Predictions of a model fitted to DFT for known or invented materials.

Ti3Pt/SiGe(001) stack
functional: ML-r2SCAN with HSE06 band edges
remark: this method failed a lab check
n-type Schottky barrier: 0.49 eV

Ni2Ga3/ZnTe(001) stack
functional: ML-r2SCAN with HSE06 band edges
remark: this method failed a lab check
n-type Schottky barrier: 1.17 eV

Ti3Ga on AlGaN2(10-10)
functional: ML-r2SCAN with HSE06 band edges
remark: this method failed a lab check
n-type Schottky barrier: 1.41 eV

Nb3Ir/ZnO(0001) stack
functional: ML-r2SCAN with HSE06 band edges
remark: this method failed a lab check
n-type Schottky barrier: -0.66 eV

GdSi2/H-terminated diamond(001) stack
functional: ML-r2SCAN with HSE06 band edges
remark: this method failed a lab check; 4f levels left out
n-type Schottky barrier: 3.89 eV

VP on diamond(111)
functional: ML-r2SCAN with HSE06 band edges
remark: this method failed a lab check
n-type Schottky barrier: 4.16 eV

Ru2B3/O-terminated diamond(001) stack
functional: ML-r2SCAN with HSE06 band edges
remark: this method failed a lab check
n-type Schottky barrier: 3.25 eV

Nb3In/4H-SiC(000-1) stack
functional: ML-r2SCAN with HSE06 band edges
remark: this method failed a lab check
n-type Schottky barrier: 1.76 eV

PdSi/β-Ga2O3(010) stack
functional: ML-r2SCAN with HSE06 band edges
remark: this method failed a lab check
n-type Schottky barrier: 0.51 eV

ErGa2 on ZnTe(001)
functional: ML-r2SCAN with HSE06 band edges
remark: this method failed a lab check; 4f levels left out
n-type Schottky barrier: 0.98 eV

TiPt3/β-Ga2O3(001) stack
functional: ML-r2SCAN with HSE06 band edges
remark: this method failed a lab check
n-type Schottky barrier: 0.38 eV

PtSn2/Ga2AsP(001) stack
functional: ML-r2SCAN with HSE06 band edges
remark: this method failed a lab check
n-type Schottky barrier: 1.23 eV

Y3Si5 on c-BN(001)
functional: ML-r2SCAN with HSE06 band edges
remark: this method failed a lab check
n-type Schottky barrier: 3.31 eV

PdTe/CdSe(0001) stack
functional: ML-r2SCAN with HSE06 band edges
remark: this method failed a lab check
n-type Schottky barrier: 0.21 eV

ZrN/ZnSe(110) stack
functional: ML-r2SCAN with HSE06 band edges
remark: this method failed a lab check
n-type Schottky barrier: 0.78 eV

TiNi3/GaN(0001) stack
functional: ML-r2SCAN with HSE06 band edges
remark: this method failed a lab check
n-type Schottky barrier: 1.06 eV